Task: estimate the ML-r2SCAN result for monoclinic RaSnO2 [P21/c, no. 14] (T = 300 K).
Answer: four-phonon scattering as a percentage of all scattering of heat-carrying phonons 15

Task: estimate the ML-r2SCAN result for monoclinic KYbSiS4 [P21, no. 4] (T = 300 K).
Answer: four-phonon scattering as a percentage of all scattering of heat-carrying phonons 10

Task: estimate the ML-r2SCAN result for tetragonal KRb2Mg3AgF12 [I4/m, no. 87] (T = 300 K).
Answer: four-phonon scattering as a percentage of all scattering of heat-carrying phonons 18

Q: What does ML-r2SCAN give for Bi3ONS2 [C2/m] (at 300 K)?
A: The four-phonon scattering as a percentage of all scattering of heat-carrying phonons is 13.

Q: What does ML-r2SCAN+U give for rhombohedral NiMnSc2O6 [R3, no. 146] (T = 300 K)?
A: The four-phonon scattering as a percentage of all scattering of heat-carrying phonons is 3.2.

Q: What does ML-r2SCAN give for monoclinic Ba4Ni4Ge3Pt3O20 [C2/c, no. 15] (T = 300 K)?
A: The four-phonon scattering as a percentage of all scattering of heat-carrying phonons is 7.

Q: What does ML-r2SCAN give for triclinic LaSc3O6 [P-1, no. 2] (T = 300 K)?
A: The four-phonon scattering as a percentage of all scattering of heat-carrying phonons is 6.

Q: What does ML-r2SCAN give for orthorhombic Ba2CaInN5 [Cmcm, no. 63] (T = 300 K)?
A: The four-phonon scattering as a percentage of all scattering of heat-carrying phonons is 11.

Q: What does ML-r2SCAN give for tetragonal ScAsO4 [I41/a, no. 88] (T = 300 K)?
A: The four-phonon scattering as a percentage of all scattering of heat-carrying phonons is 3.6.

Q: What does ML-r2SCAN+U give for CdAl2O4 [Fd-3m] (at 300 K)?
A: The four-phonon scattering as a percentage of all scattering of heat-carrying phonons is 4.1.

Task: estimate the ML-r2SCAN result for triclinic Ba3Fe4Cu3OsO13 [P-1, no. 2] (T = 300 K).
Answer: four-phonon scattering as a percentage of all scattering of heat-carrying phonons 9

Task: estimate the ML-r2SCAN+U result for monoclinic CuWP2O7 [C2, no. 5] (T = 300 K).
Answer: four-phonon scattering as a percentage of all scattering of heat-carrying phonons 32

Q: What does ML-r2SCAN+U give for monoclinic BaV2FeSi2O9 [C2, no. 5] (T = 300 K)?
A: The four-phonon scattering as a percentage of all scattering of heat-carrying phonons is 9.

Q: What does ML-r2SCAN+U give for triclinic PdLuF6 [P-1, no. 2] (T = 300 K)?
A: The four-phonon scattering as a percentage of all scattering of heat-carrying phonons is 16.

Task: estimate the ML-r2SCAN result for trigonal SrCa2Se3 [P-3m1, no. 164] (T = 300 K).
Answer: four-phonon scattering as a percentage of all scattering of heat-carrying phonons 12

Q: What does ML-r2SCAN+U+rVV10 give for hexagonal CsVBr3 [P63/mmc, no. 194] (T = 300 K)?
A: The four-phonon scattering as a percentage of all scattering of heat-carrying phonons is 23.